Ba2RhH6 (Fm-3m) was studied in ML-r²SCAN, where its incompressibility equals 38.9 GPa. Within ML-r²SCAN, HfTi2Zn2Fe (P-3m1) is found to have an unscreened plasma frequency of 2.68 eV. Within ML-r2SCAN+rVV10 with HSE06 band edges, La on Ca's site in SrCa2P2 (P-3m1) (in the growth that favours it most) (remark: further charges may be stable) is found to have a formation energy with the Fermi level at midgap of 0.08 eV. Mn3Zr on a-Al2O3, with 4.5 interfacial O atoms per nm² was studied in ML-r²SCAN (remark: a learned potential made the glass; this method failed a lab check), where its effective gate work function φm,eff equals 4.03 eV. Ta2Al4Sb4O21 (R32) was studied in ML-r2SCAN+D4, where its E_f equals -2.47 eV per atom. Si/Sc site exchange in Sc3Si (Pm-3n) (charge: 0) was studied in ML-r²SCAN, where its total energy change on exchanging the positions of two nearby atoms equals 2.48 eV. Nitrogen on the carbon site in C7H7BN2O (P2_1/c) was studied in ML-DD-RSH-CAM (remark: further charges may be stable), where its (1+/0) defect level above the top of the valence band equals 1.99 eV. Within ML-r2SCAN with HSE06's shift, a-As0.49Te0.31Se0.15S0.05 (remark: a learned potential made the glass; this method failed a lab check) is found to have an estimated Tauc band gap of 0.90 eV. ordered CdTe0.875S0.125 (F-43m) was studied in ML-r2SCAN+rVV10, where its incompressibility equals 44.0 GPa. amorphous hafnium lanthanum oxynitride (La/(Hf+La) = 0.41, N/(N+O) = 0.31) was studied in ML-r2SCAN+rVV10 (remark: a learned potential made the glass), where its mass density (ρ) equals 8.13 g/cm³. Within ML-r2SCAN and r2SCAN+rVV10, Rb9Bi2BO9 (P-62m) is found to have an εs of 7.0. Within ML-r2SCAN+rVV10 with HSE06 band edges, tetragonal NbAs(101) on rhombohedral MgPSe3(0001), coincidence cell 2 (remark: this method failed a lab check) is found to have a barrier height ΦBn of 1.42 eV. Within ML-r2SCAN+rVV10, a film of TiAl(101) on MnP-type NiSi(210) (remark: this method failed a lab check) is found to have a work of interfacial separation per unit area of 3.33 J/m². a-Ta0.41Ti0.34Ge0.25O2.205 was studied in ML-r²SCAN (remark: a learned potential made the glass), where its static dielectric constant equals 16.4. Within ML-r2SCAN+U, InNi3W2O9 (C2/c) is found to have an estimated Eg of 0.90 eV. Within ML-r2SCAN with HSE06's shift, a-Ta0.91La0.09O2.41 (remark: a learned potential made the glass; this method failed a lab check) is found to have an estimated Tauc band gap of 4.70 eV. Within an ML model of the study of a defect (r2SCAN, against HSE06's band edges, with one trapped carrier's self-interaction removed), zinc incorporated on the yttrium sublattice in yttrium digermanate (Fd-3m) (remark: further charges may be stable) is found to have a mid-gap defect formation energy in the most favourable chemical-potential limit of 0.38 eV. a-Zr0.43Ge0.08As0.17Se0.32 was studied in ML-r2SCAN with HSE06's shift (remark: a learned potential made the glass; this method failed a lab check), where its estimated Tauc band gap equals 2.20 eV. Li2MgSc5GaPd5 (F-43m) was studied in ML-r2SCAN+rVV10, quasi-harmonic to first order, where its r²SCAN orientation-averaged coefficient of linear thermal expansion at 300 K equals 13.2 ppm/°C. Within ML-r2SCAN+rVV10, InSc2N3 (Cmc2_1) is found to have an incompressibility of 150 GPa. a-Ge0.2As0.18S0.62 was studied in ML-HSE06 (remark: a learned potential made the glass), where its estimated bandgap without tail states equals 2.95 eV. R-3m CdCN2(01-12) on P-4m2 InGaAs2(100) [zincblende (110)], fit 2 was studied in ML-r2SCAN+rVV10 with HSE06 band edges, where its ΔEv (film relative to the substrate) equals -1.19 eV. Within ML-r²SCAN, ordered MgGe0.5Sn0.5N2 (P2_1) is found to have an average electron effective mass of 0.231 mₑ. Within ML-r2SCAN on a learned potential's paths, B migration by the vacancy mechanism in LaNiB (P-1) (path: the easiest) is found to have a migration barrier Em of 2.06 eV.